Machine-learning estimates, not calculations

When Re migration by the interstitial mechanism in CaF2 (space group Fm-3m) (fluorite-type, charge +1) is calculated with estimated HSE06, the migration barrier is 1.72 eV.

When vacancy-assisted diffusion of substitutional As on Co sites in cobalt (Co) (space group P6_3/mmc, hexagonal) (hcp) is calculated with ML-r²SCAN, the migration barrier is 0.76 eV.